Estimated by a model fitted to DFT

Q: What does estimated HSE06 give for an Al–Hf defect pair (Al_{Hf}–Hf_{O}) in polar orthorhombic HfO2 (Pca2_1) (remark: shallow levels aren't counted)?
A: The transition level above valence band (-2/-3) is 5.53 eV.